All results below come from a machine-learned surrogate that estimates what the named method would give; none is a calculation or measurement. Some random noise has been added.

ML-predicted r2SCAN | the TiN(001)/zinc blende-type SiC(110) interface after the addition of 6.5e14 Cl atoms per square centimetre (remark: not checked against measurements) | relaxed work of separation (impurity left on the energetically preferred surface) | about 0.3 J/m2
The ML-predicted r2SCAN value of the relaxed separation energy per unit area for the Mg(0001)-on-Ti2N(111) interface carrying H impurities at 1.2e15 cm⁻² (remark: not checked against measurements) is about 0.96 J/m2.
For the Ba(110)/Ni2Si(210) interface after the addition of C at 5.6 atoms per nm² (remark: this method has passed no lab check, and failed one on pairs that react), the relaxed separation work (lower of the values for leaving the impurity on the film or on the substrate) at the ML-predicted r2SCAN+rVV10 level of theory is 2.02 J/m2.
For Cu(111) on Ta-terminated tungsten carbide-type TaN(0001) with H at a coverage of 3/4 ML between them (remark: not checked against measurements), ML-predicted r2SCAN gives the relaxed film-substrate work of separation as 1.47 J/m2.
For a system consisting of Mo2C(111) coated with Pb(001), with 4.8 atoms of Cr per square nanometre at the boundary (remark: not checked against measurements), the ML-predicted r2SCAN relaxed work of separation (cost per unit area of detaching the film, with the impurity on the more favourable face) is 2.04 J/m2.
The relaxed work of adhesion that ML-predicted r2SCAN assigns to the Sn(100)/β-silicon nitride-type Si3N4(0001) junction incorporating a sheet density of 1.2e15 F atoms per cm² (remark: not checked against measurements) is 0.9 J/m2.
Based on ML-predicted r2SCAN, the interfacial work of separation (both surfaces relaxed, impurity retained by the one that binds it more strongly) for K(110) on LaB6(111) with H at a coverage of 3.50 ML between them (remark: not checked against measurements) is estimated at about 0.85 J/m2.
